compound	symmetry	functional	hole effective mass mp* [mₑ]
Rb2BaPu2O7	I4/mmm	ML-r2SCAN	5.8
RbNaNpBr6	P-31c	ML-r2SCAN+rVV10	22.6